silver (111)/orthorhombic perovskite-type calcium zirconate (001) interface
functional: ML-r2SCAN+rVV10
remark: this method failed a lab check
work of interfacial separation per unit area: 0.80 J/m^2

ordered BeSe0.75Te0.25 (P-43m, #215), Te on the Be site, under the most favorable growth conditions for the defect
functional: ML-r2SCAN with HSE06 band edges
remark: further charges may be stable
midgap formation energy: 3.29 eV

amorphous Ge42Se45Te13
functional: ML-r2SCAN+rVV10
remark: a learned potential made the glass
density (d): 4.75 g cm⁻³

Ia-3 In2O3(110) on Cmc21 BaMgF4(010)
functional: ML-r2SCAN+rVV10 with HSE06 band edges
ΔEv (In2O3 relative to BaMgF4): 3.19 eV